Estimates, from a fitted model

# ML-estimated band gap [eV]; ML-estimated formation enthalpy [eV/atom]
NaIn4CeSe8, 1.59 -1.01
Sr2ZnGe2S7, 3.27 -1.27
NbRbBi2O6, 3.02 -1.97
Ba5Sn2As6, 0.46 -1.02
tetragonal GeHg2S4 (I-4), 2.11 -0.35
Ge0.04Si0.96, 1.07 -0.05
Mg3GdAs3, 1.11 -0.98
LaBiSc2O6, 3.28 -3.18
Nb3SrS6, 0.70 -1.53
K2SrNb1.7Ta0.3O7, 3.44 -2.92
La0.5Al0.5Se, 1.50 -1.63
Sn0.5Ge0.5Se, 0.95 -0.38
Ni(ClO3)2, 4.60 -0.31
Cs2Cd6S7, 2.51 -0.92
GaAs0.76Sb0.24, 0.92 -0.35
Ce6S3W6N14, 1.09 -1.27
Ge0.04Si0.96PbO3, 4.07 -2.32
Zn0.92Mg0.08Te, 2.36 -0.63
HfAgN2, 1.84 -0.85
LaSb0.96Hg0.04S2Br2, 2.34 -1.43
Cs3Sb0.4Bi1.6Cl9, 2.95 -1.61
LiBi3(FO2)2, 3.34 -1.78
Cs2LiLaBr6, 5.89 -2.19
rhombohedral KNa2AlH6 (R-3m), 4.03 -0.29
CuIn0.27Ga0.73S1.9Se0.1, 2.03 -0.69
Cu3As0.92Sb0.08S4, 1.26 -0.23
ZnHg3Te2Cl4, 2.58 -0.76
RbCe2Cu3S5, 1.56 -1.47
Ba2LaNa5S5.8O0.2, 3.35 -1.82
K2IrWO6, 0.94 -1.84
Sr(AsS2)2, 2.32 -0.81
Li0.93Be0.07Si1.9Ga0.1N3, 6.06 -1.31